Properties predicted by machine learning for materials that may not exist (not first-principles results):

a-La0.57Si0.26Te0.17O1.715 by ML-r2SCAN+rVV10 (remark: a learned potential made the glass) -> tensile modulus 67 GPa
BaCaPF [No. 129], Li_Ca defect by ML-DFT-HSE06 (remark: further charges may be stable) -> acceptor ionization energy (0/-) 0.4 eV